Estimated by a model fitted to DFT

crystal & method & remark & interfacial work of separation [J m-2] \\
\hline
cubic Ge(111) with a rhombohedral Bi(0001) overlayer & surrogate r2SCAN+rVV10 & this method failed a lab check: work of separation & 0.9 \\
Be(0001) deposited on AlN(11−20) (wurtzite type) & surrogate r2SCAN+rVV10 & this method failed its lab check & 1.8 \\
Ni(111) deposited on C(110) (diamond structure) & surrogate r2SCAN+rVV10 & this method failed its lab check & 4.6 \\
cubic Ba$_{3}$SnO(100) with a tetragonal TiGa$_{3}$(101) overlayer & surrogate r2SCAN+rVV10 & - & 1.6 \\